Machine-learning estimates, not calculations

P6_3/mmc NiSb (10-10)/P-6m2 TaN (10-10) stack
functional: ML-predicted r²SCAN+rVV10
work of separation: 0.72 J/m²

Fm-3m Cu (100)/R-3 CaPdF6 (10-11) stack
functional: ML-predicted r²SCAN+rVV10
remark: this method failed a lab check: work of separation
work of separation: 2.47 J/m²

Fd-3m Fe3O4 (111)/P6_3/mmc V2GaC (0001) stack
functional: ML-predicted r²SCAN+rVV10
work of separation: 3.98 J/m²

Fm-3m VN (100)/Fm-3m Fe3Si (111) stack
functional: ML-predicted r²SCAN+rVV10
work of separation: 2.76 J/m²

Y (0001) in contact with HfO2 (110) (polar orthorhombic hafnia type)
functional: ML-predicted r²SCAN+rVV10
remark: this method failed a lab check: a work of adhesion's change between two substrates
work of separation: 2.28 J/m²

Pnma Nb2C (100)/R-3c Al2O3 (01-12) stack
functional: ML-predicted r²SCAN+rVV10
remark: this method failed a lab check: work of separation
work of separation: 1.69 J/m²

Fd-3m Bi2Ru2O7 (100)/R-3m LiPb (11-20) stack
functional: ML-predicted r²SCAN+rVV10
work of separation: 2.13 J/m²

R-3m Bi (0001)/I4/mmm La2O2Te (101) stack
functional: ML-predicted r²SCAN+rVV10
remark: this method failed a lab check: work of separation
work of separation: 0.4 J/m²

P-3m1 Ni2In3(01-11) on Pm-3m BaNbO3(100)
functional: ML-predicted r²SCAN+rVV10
work of separation: 1.28 J/m²

Tl (0001) in contact with rhombohedral trifluoride-type AlF3 (10−10)
functional: ML-predicted r²SCAN+rVV10
remark: this method failed a lab check: a work of adhesion's change between two substrates
work of separation: 0.26 J/m²

Fm-3m Ac (111)/P6_3/mmc Er (0001) stack
functional: ML-predicted r²SCAN+rVV10
work of separation: 1.87 J/m²

Cmcm InBr (010)/Pnna GeAsSe (001) stack
functional: ML-predicted r²SCAN+rVV10
work of separation: 0.28 J/m²

Cmcm DyCl3 (010)/R-3m Cs2O (0001) stack
functional: ML-predicted r²SCAN+rVV10
work of separation: 0.46 J/m²

Pnma Ru2Si (001)/Pnma SrNbO3 (101) stack
functional: ML-predicted r²SCAN+rVV10
work of separation: 2.68 J/m²

Fddd TiGe2 (111)/Fm-3m HoS (100) stack
functional: ML-predicted r²SCAN+rVV10
work of separation: 1.22 J/m²

P6_3/mmc Be (0001)/I4/mcm Pt3Ge (112) stack
functional: ML-predicted r²SCAN+rVV10
work of separation: 3.66 J/m²

Cmc2_1 Si2N2O (110)/Pnma YScO3 (110) stack
functional: ML-predicted r²SCAN+rVV10
work of separation: 2.43 J/m²

Pm-3n Mo3Ga (100)/I4/mmm TaNi2 (112) stack
functional: ML-predicted r²SCAN+rVV10
work of separation: 4.86 J/m²

Pm-3m Ni3Si(100) on P-62m Pt2Ge(10-11)
functional: ML-predicted r²SCAN+rVV10
work of separation: 3.96 J/m²

P6_3/mmc ScTe (10-10)/P6_3/mmc PtSn (10-11) stack
functional: ML-predicted r²SCAN+rVV10
work of separation: 1.38 J/m²

Pnma MoO3 (100)/F-43m BeTe (110) stack
functional: ML-predicted r²SCAN+rVV10
work of separation: 0.79 J/m²

Y (0001) in contact with CrB-type NbB (111)
functional: ML-predicted r²SCAN+rVV10
remark: this method has passed no lab check, and failed one on pairs that react
work of separation: 3.27 J/m²

Im-3m Nb (100)/F-43m InAs (100) stack
functional: ML-predicted r²SCAN+rVV10
remark: this method failed a lab check: work of separation
work of separation: 3.07 J/m²

I4/mmm TiAl3 (112)/R-3c LaCuO3 (11-20) stack
functional: ML-predicted r²SCAN+rVV10
work of separation: 4.6 J/m²

Fm-3m GeTe(110) on P4/nmm BiOI(001)
functional: ML-predicted r²SCAN+rVV10
work of separation: 0.31 J/m²

Ca (001) in contact with rutile-type RuO2 (101)
functional: ML-predicted r²SCAN+rVV10
remark: this method has passed no lab check, and failed one on pairs that react
work of separation: 3.78 J/m²

I4/mcm Cr5B3 (112)/Im-3m V (100) stack
functional: ML-predicted r²SCAN+rVV10
work of separation: 5.6 J/m²

Fd-3m LaNi2 (100)/P2_1/c HfO2 (10-1) stack
functional: ML-predicted r²SCAN+rVV10
remark: this method failed a lab check: work of separation
work of separation: 1.86 J/m²

I4/m Zr5Te4 (110)/Cmcm ScSi (001) stack
functional: ML-predicted r²SCAN+rVV10
work of separation: 1.32 J/m²

Os (0001) in contact with FeB-type ZrSi (111)
functional: ML-predicted r²SCAN+rVV10
remark: this method has passed no lab check, and failed one on pairs that react
work of separation: 4.18 J/m²

Ni(001) on B-ended TaB2(0001) (aluminium diboride structure)
functional: ML-predicted r²SCAN+rVV10
remark: this method has passed no lab check, and failed one on pairs that react
work of separation: 4.69 J/m²

P4_2/nmc Nb4O5 (101)/I4/mmm SrGa4 (103) stack
functional: ML-predicted r²SCAN+rVV10
work of separation: 1.77 J/m²